Rough figures, taken from calculations and perturbed at random

[approximate HSE06 hybrid DFT] monoclinic HfO2 (space group #14), scandium substitutional on hafnium neighboring a silicon substitutional on hafnium (Sc_Hf–Si_Hf): E(0/-1) - E_VBM = 1.03 eV
[approximate HSE06 hybrid DFT] monoclinic Ga2O3, carbon substitutional on oxygen neighboring an iron substitutional on gallium (C_O–Fe_Ga): E(+1/0) - E_VBM = 2.18 eV
[approximate HSE06 hybrid DFT] Si2N2O (space group Cmc21), vacancy of N next to interstitial H (remark: v_N–H_i(+4) may not be converged; v_N–H_i can rearrange into a lower defect; at or just beyond a band edge in HSE06): E(+4/+2) - E_VBM = 0.22 eV
[approximate HSE06 hybrid DFT] cubic Y2O3 (space group Ia-3), Y vacancy (remark: the host may rearrange around v_Y(+2); the host may rearrange around v_Y(+1); a lower state of v_Y(+2) may be missing): E(+2/+1) - E_VBM = 0.86 eV
[approximate HSE06 hybrid DFT] zircon-type HfSiO4, boron substitutional on silicon neighboring a silicon-on-hafnium antisite (B_Si–Si_Hf) (remark: the host may rearrange around B_Si–Si_Hf(+2)): E(+2/0) - E_VBM = 0.65 eV
[approximate HSE06 hybrid DFT] 4H-SiC, boron substitutional on silicon neighboring a carbon self-interstitial (B_Si–C_i): E(+1/0) - E_VBM = 1.78 eV
[approximate HSE06 hybrid DFT] monoclinic ZrO2 (space group P21/c), Cl on O's site next to Ta on Zr's site: E(0/-2) - E_VBM = 5.17 eV
[approximate HSE06 hybrid DFT] wurtzite AlN (space group #186), germanium substitutional on aluminum neighboring a germanium substitutional on aluminum (Ge_Al–Ge_Al) (remark: the host may rearrange around Ge_Al–Ge_Al(-2)): E(0/-2) - E_VBM = 5.2 eV